Machine-learning estimates for known or invented materials.

Formula  Functional  Density [g/cm³]
glassy silicon titanium oxynitride (Ti/(Si+Ti) = 0.22, N/(N+O) = 0.05)  an ML model of a learned potential  2.5
glassy magnesium silicon oxynitride (Si/(Mg+Si) = 0.49, N/(N+O) = 0.39)  an ML model of a learned potential  2.8
amorphous As85Sc15 oxynitride with 28% N  an ML model of a learned potential  4.1
amorphous As29Ga11Ge20Se40  an ML model of a learned potential  4.6
glassy Se0.4Ga0.29S0.21Si0.1  an ML model of a learned potential  3.7
glassy Se0.73Ta0.17Ge0.1  an ML model of a learned potential  4.7
glassy Ta0.54Y0.26Si0.2O2.14  an ML model of a learned potential  5.9
glassy Se0.78Si0.13Ge0.09  an ML model of a learned potential  3.6